Ba3AlBiSe3S3 in Pm by ML-r²SCAN+rVV10 → formation enthalpy -1.76 eV/atom
Sr₆TaAl₂Ga₂ in P4mm by ML-DFT-r2SCAN → formation enthalpy -0.15 eV/atom